Machine-learning estimates, not calculations

Task: estimate the estimated HSE06 result for Ag on Zn's site next to N on S's site in zinc-blende ZnS (F-43m).
Answer: complex binding energy (energy released on pairing) for Ag_{Zn}⁻ + N_{S}⁻ → (Ag_{Zn}-N_{S})²⁻ -0.38 eV

Task: estimate the estimated HSE06 result for Cl on N's site next to S on N's site in BN (F-43m).
Answer: complex binding energy (energy released on pairing) for neutral defects 0.27 eV

Q: What does ML-estimated HSE06 give for the Sb_{Al}-V_{Al} associate in theta-Al2O3?
A: The complex binding energy (energy released on pairing) for EF at the CBM is -0.07 eV.

Q: What does estimated HSE06 give for Se on As's site next to interstitial F in zinc-blende AlAs (F-43m)?
A: The complex binding energy (energy released on pairing) for Se_{As}⁺ + F_{i}⁻ → (Se_{As}-F_{i})⁰ is 0.56 eV.

Q: What does estimated HSE06 give for the As_{Zr}-P_{Zr} associate in monoclinic HfZrO4 (Pc, No. 7) (ordered alloy structure)?
A: The complex binding energy (energy released on pairing) for As_{Zr}⁻ + P_{Zr}⁻ → (As_{Zr}-P_{Zr})²⁻ is 0.59 eV.

Task: estimate the ML-estimated HSE06 result for the Si_{Hf}-Cu_{i} associate in zircon-type HfSiO4.
Answer: complex binding energy (energy released on pairing) for neutral defects 3.33 eV

Q: What does ML-HSE06 give for the Y_{Ga}-Ni_{i} associate in α-GaN?
A: The complex binding energy (energy released on pairing) for EF at the CBM is 0.21 eV.

Task: estimate the ML-HSE06 result for the Ag_{Ge}-Na_{i} associate in zinc-blende SiGe (ordered alloy structure).
Answer: complex binding energy (energy released on pairing) for Ag_{Ge}²⁻ + Na_{i}⁺ → (Ag_{Ge}-Na_{i})⁻ 0.96 eV

Q: What does ML-HSE06 give for Sb on In's site next to interstitial P in zinc-blende InP (F-43m)?
A: The complex binding energy (energy released on pairing) for Sb_{In}⁺ + P_{i}⁻ → (Sb_{In}-P_{i})⁰ is 1.03 eV.

Task: estimate the ML-predicted HSE06 result for a vacancy of O next to interstitial K in α-quartz SiO2 (P3221).
Answer: complex binding energy (energy released on pairing) for V_{O}⁰ + K_{i}⁺ → (V_{O}-K_{i})⁺ 0.15 eV

Task: estimate the surrogate HSE06 result for the Cu_{Ga}-O_{i} associate in ZB GaAs.
Answer: complex binding energy (energy released on pairing) for Cu_{Ga}²⁻ + O_{i}⁰ → (Cu_{Ga}-O_{i})²⁻ 0.03 eV

Q: What does ML-HSE06 give for the Be_{i}-O_{i} associate in c-In2O3?
A: The complex binding energy (energy released on pairing) for Be_{i}²⁺ + O_{i}²⁻ → (Be_{i}-O_{i})⁰ is 2.45 eV.